Surrogate-model predictions for materials that may not exist:

ML-PBEsol+U run on MgV2O6 [#60] finished: high-frequency dielectric constant ε∞ = 6.33
ML-r²SCAN run on Sr3Zr3Fe4Si6 [#63] finished: bulk modulus K = 73 GPa